ML-r²SCAN predicts that Cu3Ag deposited on a-HfO2, interfacial oxygen 4.5 nm⁻² (remark: a learned potential made the glass; this method failed a lab check) has an effective work function of the metal on the dielectric of 5.36 eV.
ML-r²SCAN predicts that crystalline W3VN4 on amorphous Al2O3 with 2 O/nm² between them (remark: a learned potential made the glass; this method failed a lab check) has an effective work function of the metal on the dielectric of 4.38 eV.
ML-r²SCAN gives crystalline Ta3NbC4 deposited on a-Al2O3 (remark: a learned potential made the glass; this method failed a lab check) an effective work function of the metal on the dielectric of 3.88 eV.
ML-r²SCAN predicts that TaNi on amorphous HfO2 (remark: a learned potential made the glass; this method failed a lab check) has an effective work function of the metal on the dielectric of 3.88 eV.
ML-r²SCAN predicts that BeHf deposited on a-ZrO2, interfacial oxygen 7 nm⁻² (remark: a learned potential made the glass; this method failed a lab check) has an effective work function of the metal on the dielectric of 3.59 eV.
ML-r²SCAN gives largely disordered Cd deposited on a-Al2O3 (remark: a learned potential made the glass; this method failed a lab check) an effective work function of the metal on the dielectric of 3.95 eV.
ML-r²SCAN predicts that largely disordered HfNi deposited on a-ZrO2 (remark: a learned potential made the glass; this method failed a lab check) has an effective work function of the metal on the dielectric of 3.63 eV.
ML-r²SCAN predicts that Tl3W deposited on a-ZrO2 (remark: a learned potential made the glass; this method failed a lab check) has an effective work function of the metal on the dielectric of 3.95 eV.
ML-r²SCAN predicts that Os3Al deposited on a-SiO2 (remark: a learned potential made the glass; this method failed a lab check) has an effective work function of the metal on the dielectric of 4.32 eV.
ML-r²SCAN gives Zr3Ni deposited on a-HfSiO4 (remark: a learned potential made the glass; this method failed a lab check) an effective work function of the metal on the dielectric of 3.90 eV.
ML-r²SCAN predicts that SiNb on amorphous ZrO2 (remark: a learned potential made the glass; this method failed a lab check) has an effective work function of the metal on the dielectric of 4.02 eV.
ML-r²SCAN gives crystalline Mo3Mg deposited on a-Al2O3, interfacial oxygen 4.5 nm⁻² (remark: a learned potential made the glass; this method failed a lab check) an effective work function of the metal on the dielectric of 4.08 eV.